Q: What does ML-r2SCAN give for Fe34P29Co14Si23 glass (remark: a learned potential made the glass; the modulus is about 15% above a fully relaxed glass's)?
A: The elastic modulus is 174 GPa.

Task: estimate the ML model of a learned potential result for Si0.55Mg0.33La0.12O1.469N0.094 glass.
Answer: ρ 3.16 g cm⁻³

Q: What does ML-r2SCAN give for crystalline Ta3Pt on amorphous HfO2 (remark: a learned potential made the glass)?
A: The ideal work of separation with unrelaxed surfaces is 3.56 J m⁻².

Q: What does ML-r2SCAN give for 65.3La2O3–34.7ZrO2 glass (mol%) (remark: a learned potential made the glass)?
A: The low-frequency dielectric constant is 26.3.

Task: estimate the ML-r2SCAN+rVV10 result for La(111) on ZnGa2O4(001) (spinel structure) (remark: this method failed a lab check).
Answer: ideal work of separation (W_sep) 2.38 J m⁻²

Task: estimate the ML-r2SCAN result for orthorhombic Ge2 N10 Sc4 Sr3 Zn2 in #63.
Answer: m_h* 1.03 mₑ

Q: What does ML-r2SCAN and r2SCAN+rVV10 give for orthorhombic Ba1 Cd1 Sb2 Sr1 in #36?
A: The optical dielectric constant is 10.2.

Q: What does ML-r2SCAN give for ZnFe3SiN5 in Ibca?
A: The bulk modulus is 194 GPa.

Task: estimate the ML-r2SCAN+rVV10 result for the (0001) rhombohedral Ga2 O4 Zn1 surface in #166.
Answer: VBM depth below vacuum 6.47 eV

Task: estimate the ML-r2SCAN result for hexagonal Ga4 In1 Pt2 Si1 in #187.
Answer: predicted band-gap energy 0.00 eV

Task: estimate the ML-r2SCAN+rVV10 result for amorphous Ge37Te36Se27 (remark: a learned potential made the glass).
Answer: elastic modulus 21.5 GPa

Q: What does ML-r2SCAN give for glassy Co58Au26Fe16 (remark: a learned potential made the glass; the modulus is about 15% above a fully relaxed glass's)?
A: The elastic modulus is 112 GPa.